Surrogate-model predictions

P42/mnm RuO2(101) on R-3m Sr3P2O8(0001) | ML-predicted r2SCAN+rVV10 (remark: this method failed a lab check: work of separation) | work of separation: 0.66 J/m²
interface between rhodium(001) and Ru-terminated ruthenium monosilicide (111) | ML-predicted r2SCAN+rVV10 (remark: this method has passed no lab check, and failed one on pairs that react) | work of separation: 4.11 J/m²
PrMg(100) [Pm-3m] on NbIr(101) [P4/mmm] | ML-predicted r2SCAN+rVV10 | work of separation: 2.95 J/m²
interface between iron(110) and calcium fluoride (110) | ML-predicted r2SCAN+rVV10 (remark: this method failed a lab check: a work of adhesion's change between two substrates) | work of separation: 0.58 J/m²
Pnma HfSi(110) on F-43m ZnS(110) | ML-predicted r2SCAN+rVV10 (remark: this method failed a lab check: work of separation) | work of separation: 1.35 J/m²
TiN(001) on Nb-ended Nb2AlC(0001) (211 MAX structure) | ML-predicted r2SCAN+rVV10 (remark: this method has passed no lab check, and failed one on pairs that react) | work of separation: 3 J/m²
copper(111) [Fm-3m] on rubidium hexachloroplumbate (111) [Fm-3m] | ML-predicted r2SCAN+rVV10 (remark: this method failed a lab check: work of separation) | work of separation: 1.52 J/m²
interface between silver(001) and rhodium silicide (001) | ML-predicted r2SCAN+rVV10 (remark: this method has passed no lab check, and failed one on pairs that react) | work of separation: 2.12 J/m²
P4/mmm CoPt(101) on P6/mmm SrPd5(10-10) | ML-predicted r2SCAN+rVV10 | work of separation: 3.18 J/m²
Fm-3m Cu(110) on P-6m2 TaN(11-20) | ML-predicted r2SCAN+rVV10 | work of separation: 3.12 J/m²
tantalum carbide (100) [Fm-3m] on manganese dioxide (100) [P4_2/mnm] | ML-predicted r2SCAN+rVV10 (remark: this method failed a lab check: work of separation) | work of separation: 2.11 J/m²
interface between cobalt aluminide (110) and calcium fluoride (111) | ML-predicted r2SCAN+rVV10 (remark: this method failed a lab check: a work of adhesion's change between two substrates) | work of separation: 0.38 J/m²
BaNbO3(100) [Pm-3m] on thorium dioxide (111) [Fm-3m] | ML-predicted r2SCAN+rVV10 (remark: this method failed a lab check: work of separation) | work of separation: 1.11 J/m²
BaMoO3(100) [Pm-3m] on Bi2MoO6(110) [Pca2_1] | ML-predicted r2SCAN+rVV10 (remark: this method failed a lab check: work of separation) | work of separation: 1.51 J/m²
thorium monophosphide (100) [Fm-3m] on tantalum dioxide (110) [P4_2/mnm] | ML-predicted r2SCAN+rVV10 | work of separation: 1.5 J/m²
bismuth tantalate (010) [Pnna] on magnesium aluminate (111) [Fd-3m] | ML-predicted r2SCAN+rVV10 | work of separation: 2.41 J/m²
Pm-3n Nb3Sn(110) on P63/mmc Ti2AlC(0001) | ML-predicted r2SCAN+rVV10 | work of separation: 4.03 J/m²
Al(111) on Li2O(110) (antifluorite structure) | ML-predicted r2SCAN+rVV10 (remark: this method failed a lab check: a work of adhesion's change between two substrates) | work of separation: 1.38 J/m²
lanthanum gallate (001) [Pnma] on potassium fluoride (100) [Fm-3m] | ML-predicted r2SCAN+rVV10 | work of separation: 0.49 J/m²
Cmc21 HfGeTe4(010) on Cmc21 ZrGeTe4(010) | ML-predicted r2SCAN+rVV10 | work of separation: 0.35 J/m²
Hf5Si3(10-10) [P6_3/mcm] on discandium carbide (01-11) [P-3m1] | ML-predicted r2SCAN+rVV10 | work of separation: 3.06 J/m²
Pm-3m NdZn(110) on P63mc MgTe(11-20) | ML-predicted r2SCAN+rVV10 (remark: this method failed a lab check: work of separation) | work of separation: 1.03 J/m²
CoAl(110) on V2C(110) (ζ-Fe2N structure) | ML-predicted r2SCAN+rVV10 (remark: this method has passed no lab check, and failed one on pairs that react) | work of separation: 3.97 J/m²
indium(110) [I4/mmm] on thallium hexachloroplatinate (110) [Fm-3m] | ML-predicted r2SCAN+rVV10 (remark: this method failed a lab check: work of separation) | work of separation: 0.47 J/m²
Ti2InN(0001) [P6_3/mmc] on platinum tetrafluoride (010) [Fdd2] | ML-predicted r2SCAN+rVV10 (remark: this method failed a lab check: work of separation) | work of separation: 7.53 J/m²
ScPd3(100) [Pm-3m] on Ir2Si(001) [Pnma] | ML-predicted r2SCAN+rVV10 | work of separation: 3.92 J/m²
P-3m1 Ag2F(10-10) on P6/mmm LaCu2(10-11) | ML-predicted r2SCAN+rVV10 | work of separation: 2.73 J/m²
magnesium silicon nitride (100) [Pna2_1] on copper gallium sulfide (101) [I-42d] | ML-predicted r2SCAN+rVV10 | work of separation: 1.42 J/m²
I4/mcm Hf2Ge(112) on P-31c Ti3O(0001) | ML-predicted r2SCAN+rVV10 | work of separation: 4.25 J/m²
Zr3AlN(001) [Cmcm] on tantalum hemicarbide (01-11) [P-3m1] | ML-predicted r2SCAN+rVV10 | work of separation: 3.53 J/m²
gold(111) [Fm-3m] on Ti3AlC(111) [Pm-3m] | ML-predicted r2SCAN+rVV10 | work of separation: 4.13 J/m²
Fd-3m MgCu2(100) on P63/mmc Hf(10-10) | ML-predicted r2SCAN+rVV10 | work of separation: 3.47 J/m²